# Properties predicted by machine learning for materials that may not exist

ML-r2SCAN meta-GGA run on MgW2O7 (space group P2_1/c), calculated at 300 K finished: κL = 1.72 W m-1 K-1
ML-r2SCAN+rVV10 run on Sr2LaInTe4 (space group P2/m) finished: hole DOS mass mdh = 0.52 mₑ
ML-r2SCAN meta-GGA run on Ba2Au2In3 (space group C2/m) finished: average sound speed v_avg = 1.54 km/s
ML-r2SCAN meta-GGA run on LaSc5In6 (space group Immm) finished: ε2^inter(0.5 eV) = 44.6